Machine-learning estimates, not calculations

Compound & Symmetry & System & Functional & Binding energy E$_{b}$ (positive = bound) for neutral pair from neutral constituents [eV] \\
\hline
HfO$_{2}$ & Pca2$_{1}$ & carbon–lithium complex (C$_\text{O}$–Li$_\text{i}$) & ML-HSE06 & 3.16 \\